Pnnm NiSb2 (010)/Fd-3m Si (110) / ML-r²SCAN+rVV10 / dipole-induced potential shift at the interface: -0.31 eV
Fd-3m Ge (100)/R-3c Ga2O3 (0001) / ML-r²SCAN+rVV10 / dipole-induced potential shift at the interface: 0.36 eV
Pm-3m KMgF3(100) on F-43m SiGe(110) / ML-r²SCAN+rVV10 / dipole-induced potential shift at the interface: -0.55 eV
Cmc21 HfGeTe4 (010)/P-3m1 SnS2 (0001) / ML-r²SCAN+rVV10 / dipole-induced potential shift at the interface: -0.51 eV
P-6m2 WN (0001)/Fm-3m AgCl (100), lattice match 2 / ML-r²SCAN+rVV10 / dipole-induced potential shift at the interface: 0.80 eV
Pm-3m PrCd(110) on P-3m1 SnS2(0001) / ML-r²SCAN+rVV10 / dipole-induced potential shift at the interface: -2.12 eV
P213 RhSi(110) on P-3m1 SrZn2As2(0001) / ML-r²SCAN+rVV10 / dipole-induced potential shift at the interface: 0.87 eV
Pm-3m PbTiO3 (110)/I-4 Cu2ZnSnS4 (100) / ML-r²SCAN+rVV10 / dipole-induced potential shift at the interface: -0.64 eV
Fm-3m LiI(100) on F-43m ZnS(100) / ML-r²SCAN+rVV10 / dipole-induced potential shift at the interface: -0.47 eV
P42/nmc ZrO2 (100)/I-43d Sc4C3 (110), lattice match 2 / ML-r²SCAN+rVV10 / dipole-induced potential shift at the interface: 0.05 eV
C2/c PrNbO4 (010)/P63/mmc SrAgP (0001) / ML-r²SCAN+rVV10 / dipole-induced potential shift at the interface: 0.79 eV
Fm-3m SrF2 (111)/Pnma Sr2Si (010) / ML-r²SCAN+rVV10 / dipole-induced potential shift at the interface: -0.71 eV
R-3m RbHoS2 (11-20)/Fd-3m Si (110), lattice match 3 / ML-r²SCAN+rVV10 / dipole-induced potential shift at the interface: -2.36 eV
Cmc21 HfGeTe4 (010)/Pnma BiCuS2 (001) / ML-r²SCAN+rVV10 / dipole-induced potential shift at the interface: -0.37 eV
Fm-3m K2SnCl6 (110)/I4/mmm Bi2O2Se (101) / ML-r²SCAN+rVV10 / dipole-induced potential shift at the interface: 0.35 eV
Pm-3m AuZn(110) on F-43m SiGe(110) / ML-r²SCAN+rVV10 / dipole-induced potential shift at the interface: -0.04 eV
Fm-3m CaO (100)/R3m MoS2 (0001) / ML-r²SCAN+rVV10 / dipole-induced potential shift at the interface: -0.55 eV
C2/c LuNbO4 (110)/P4/nmm LiOH (001) / ML-r²SCAN+rVV10 / dipole-induced potential shift at the interface: 1.35 eV
Fd-3m Ge (110)/F-43m HoAuSn (110), lattice match 2 / ML-r²SCAN+rVV10 / dipole-induced potential shift at the interface: 0.66 eV
I4/mmm Bi2O2Se (112)/Pnma Sb2S3 (101) / ML-r²SCAN+rVV10 / dipole-induced potential shift at the interface: -0.45 eV
P-3m1 MgI2(0001) on Pbca HfO2(010) / ML-r²SCAN+rVV10 / dipole-induced potential shift at the interface: -0.58 eV
Im-3m Nb(110) on Pm-3m RbCaF3(100) / ML-r²SCAN+rVV10 / dipole-induced potential shift at the interface: 3.07 eV
P4/mbm Nb3B2 (110)/P63mc AlN (10-10) / ML-r²SCAN+rVV10 / dipole-induced potential shift at the interface: 1.04 eV
F-43m AlP (110)/P41212 TeO2 (101) / ML-r²SCAN+rVV10 / dipole-induced potential shift at the interface: 0.68 eV